Machine-learning estimates:

compound & symmetry & method & result \\
\hline
NiTiSiO$_{5}$ & Cc, no. 9 & ML-r2SCAN & hole mass 5.0 m_e \\
La$_{2}$AlN$_{3}$ & C2/c, no. 15 & ML-HSE06 with spin-orbit coupling where it matters, averaged at 300 K, over all directions & mean hole mass in HSE06 1.31 mₑ \\
PtS3Y & P21/c, No. 14 & ML-r2SCAN & hole mass 1.47 m_e \\
Tb$_{3}$O$_{2}$(HfO$_{3}$)$_{2}$Cl & Pnma, no. 62 & ML-r2SCAN & hole mass 2.77 m_e \\
NaH10C8N11O4 & P212121 & ML-r2SCAN+rVV10 & hole mass 13.0 m_e \\
Cs$_{2}$ThCu$_{2}$Sn$_{3}$S$_{14}$ & P-1, no. 2 & ML-r2SCAN & hole mass 4.6 m_e \\
LaCaNpO$_{6}$ & P-31c, no. 163 & ML-r2SCAN & hole mass 3.07 m_e \\
WMoSe$_{2}$S$_{2}$ & P3m1, no. 156 & ML-r2SCAN+rVV10 & hole mass 0.89 m_e \\